Provenance: each value below was estimated by a machine-learned model emulating the named method, and none was calculated or measured. Some random noise has been added.

Method: surrogate r2SCAN+rVV10; property: relaxed work of adhesion; structure: a film of Ba(110) on B-ended VB2(0001) (aluminium diboride structure) with 10.0 atoms of H per square nanometre at the interface (remark: this method has passed no lab check, and failed one on pairs that react); value: 1.87 J/m2.
Estimated relaxed film-substrate work of separation for an overlayer of Pd(111) on SrSnO3(001) (orthorhombic perovskite structure) with 4.3 Zr atoms per square nanometre at the buried interface (remark: not checked against measurements) (surrogate r2SCAN): 2.29 J/m2.
The work of adhesion (energy per area to part the interface into relaxed surfaces, leaving the impurity where the energy is lower) for an overlayer of Cr(110) on B-ended ScB2(11-21) (aluminium diboride structure) with Cr at an areal density of 9.5 nm^-2 at the buried interface (remark: not checked against measurements), according to surrogate r2SCAN, is 4.41 J/m².
For the relaxed adhesion energy (work per area to split the interface, minimized over which surface keeps the impurity) for ZrO2(110) (polar orthorhombic hafnia structure) coated with V(110), with 1/2 ML of Mg at the boundary (remark: this method failed a lab check: a work of adhesion's change between two substrates), the surrogate r2SCAN+rVV10 value is 1.55 J/m2.
When the interface between Ir(001) and Ga2O3(100) (β-gallia structure) containing 12.8 atoms/nm² of O (remark: this method failed a lab check: a work of adhesion's change between two substrates) is treated with surrogate r2SCAN+rVV10, the impurity-modified work of separation is 0.4 J/m2.
If you need the impurity-modified work of separation for the Tl(0001)/ζ-Fe2N-type Mo2C(110) boundary decorated with 2/3 ML of C (remark: this method has passed no lab check, and failed one on pairs that react), surrogate r2SCAN+rVV10 gives 1.41 J/m2.
Result for Ta(110) on Mn5Si3-type Ti5Si3(10-10) with C impurities at 9.2e14 cm⁻² trapped beneath the film (remark: not checked against measurements), surrogate r2SCAN level, relaxed film-substrate work of separation: 3.6 J/m2.
For an interface holding 9.5 Mg atoms per square nanometre between Pd(111) and MoB(112) (α-MoB structure) (remark: not checked against measurements), the film-substrate work of separation (including relaxation, with the impurity remaining on the surface where it is more stable) at the surrogate r2SCAN level of theory is about 2.4 J/m².
In this work, the film-substrate work of separation (including relaxation, with the impurity remaining on the surface where it is more stable) for the interface between Sn(100) and MoB2(10-14) (rhombohedral MoB2 structure) containing Al impurities at 9.6e14 cm⁻² (remark: not checked against measurements) at the surrogate r2SCAN level is about 1.1 J/m2.
Estimated work of adhesion (energy per area to part the interface into relaxed surfaces, leaving the impurity where the energy is lower) for the TiN(001)-on-rock salt-type MgO(110) interface carrying 8.0e14 Cl atoms per square centimetre (remark: not checked against measurements) (surrogate r2SCAN): about 0.5 J/m².
